# Learned estimates of DFT results for known or invented materials

We ran ML-r2SCAN+rVV10 on tantalum-arsenic-tellurium glass (13 at.% Ta, 43 at.% As and 44 at.% Te) (remark: a learned potential made the glass) and found that its formation energy relative to the pure elements is -0.05 eV per atom.

When the 1L-InSe/Ga(010) interface is calculated with ML-r2SCAN+rVV10 with HSE06 band edges (remark: this method failed a lab check), the electron injection barrier is 0.28 eV.